Surrogate-model predictions

ML-HSE06 predicts that interstitial Ta (Ta_i) diffusion in zinc-blende cadmium(II) telluride (charge state +5) has a migration barrier of 1.65 eV.
estimated HSE06 predicts that an O monovacancy next to a Nb-on-Al substitution in corundum (aluminium oxide) has an E_bind for neutral pair from neutral constituents (energy cost of separating the pair) of 1.34 eV.
ML-predicted HSE06 gives interstitial Ta (Ta_i) diffusion in ordered zinc-blende SiGe (charge state +3) a migration barrier of 1.97 eV.
surrogate r2SCAN gives Ga migration by the vacancy mechanism in In2O3 in Ia-3 (bixbyite, on In's site, paired with a vacancy of In, charge -3) a migration barrier of 2.12 eV.
ML-estimated r2SCAN gives interstitial Re (Re_i) diffusion in 3C-carborundum (charge state +2) a migration barrier of 2.17 eV.
ML-predicted HSE06 predicts that a native La interstitial next to a C-on-La substitution in rhombohedral lanthanum aluminum oxide in No. 167 has an E_bind for neutral pair from neutral constituents (energy cost of separating the pair) of 7.23 eV.
ML-estimated HSE06 gives C at an interstitial site next to a Ga-on-B substitution in c-boron nitride (remark: shallow levels aren't counted) a (0/1-) level relative to the valence band maximum of 4.04 eV.
estimated HSE06 predicts that W migration by the interstitial mechanism in ZrO2 in P42/nmc (tetragonal, charge 0) has a migration barrier of 1.98 eV.
estimated HSE06 predicts that a Mn-on-Ga substitution next to an As-on-Ga substitution in wurtzite gallium mononitride has an E_bind for As_Ga^1+ + Mn_Ga^1- ⇌ (As_Ga–Mn_Ga)^0 (energy cost of separating the pair) of 0.8 eV.
ML-HSE06 gives a Ti-on-Hf substitution next to a Nb-on-Hf substitution in baddeleyite-type hafnium dioxide an E_bind for Fermi level at the conduction band minimum (energy cost of separating the pair) of -0.35 eV.
ML-estimated HSE06 predicts that a Fe-on-Si substitution next to a Be-on-Si substitution in α-quartz silicon(IV) oxide has an E_bind for Be_Si^0 + Fe_Si^1+ ⇌ (Be_Si–Fe_Si)^1+ (energy cost of separating the pair) of 1.24 eV.
ML-HSE06 predicts that a Zn-on-Ga substitution next to a Se-on-O substitution in monoclinic gallia has an E_bind for Se_O^2+ + Zn_Ga^1+ ⇌ (Se_O–Zn_Ga)^3+ (energy cost of separating the pair) of 2.38 eV.
estimated HSE06 gives N at an interstitial site next to F at an interstitial site in diamond cubic elemental silicon in No. 227 an E_bind for F_i^1+ + N_i^1- ⇌ (F_i–N_i)^0 (energy cost of separating the pair) of 2.15 eV.
surrogate HSE06 predicts that vanadium at an interstitial site next to a Ge-on-Ga substitution in zinc-blende gallium monoarsenide in No. 216 has an E_bind for Ge_Ga^1+ + vanadium_i^0 + e⁻ ⇌ (Ge_Ga–vanadium_i)^0 (energy cost of separating the pair) of 0.26 eV.
estimated HSE06 predicts that H at an interstitial site next to a Fe-on-Al substitution in 2H-aluminium nitride has an E_bind for Fe_Al^0 + H_i^1- ⇌ (Fe_Al–H_i)^1- (energy cost of separating the pair) of 0.58 eV.
ML-predicted HSE06 gives substitutional Na next to substitutional Al in germanium-I an E_bind for neutral pair from neutral constituents (energy cost of separating the pair) of 0.92 eV.
ML-HSE06 predicts that O at an interstitial site next to an In monovacancy in ZB indium monophosphide (remark: shallow levels aren't counted) has a (0/1-) level relative to the valence band maximum of 0.7 eV.
ML-predicted HSE06 predicts that C on N's site next to Zn on Si's site in β-Si3N4 in P63/m has an E_bind for neutral pair from neutral constituents (energy cost of separating the pair) of 2.07 eV.
surrogate HSE06 predicts that Mn at an interstitial site next to Be at an interstitial site in wurtzite zinc monoxide in No. 186 has an E_bind for Be_i^2+ + Mn_i^1+ ⇌ (Be_i–Mn_i)^3+ (energy cost of separating the pair) of -0.67 eV.
estimated HSE06 gives interstitial Pt (Pt_i) diffusion in bulk 2H-tungsten(IV) selenide (charge state +2) a migration barrier of 1.24 eV.
ML-predicted HSE06 gives interstitial La (La_i) diffusion in wurtzite beryllium monoxide (charge state +3) a migration barrier of 2.77 eV.
ML-predicted HSE06 gives interstitial Co next to interstitial Cu in 2H-WS2 in P63/mmc (remark: shallow levels aren't counted) a (1+/0) level relative to the valence band maximum of 0.79 eV.
ML-estimated HSE06 gives a native O interstitial next to an O antisite on the Ga site in monoclinic InGaZnO4 (indium gallium zinc oxide) in No. 10 (an ordered alloy) an E_bind for O_Ga^1- + O_i^0 ⇌ (O_Ga–O_i)^1- (energy cost of separating the pair) of 2.02 eV.
ML-estimated HSE06 gives Be at an interstitial site next to a Zr antisite on the O site in tetragonal ZrSiO4 (zirconium(IV) silicate) in No. 141 an E_bind for Zr_O^1- + Be_i^0 ⇌ (Zr_O–Be_i)^1- (energy cost of separating the pair) of 1.57 eV.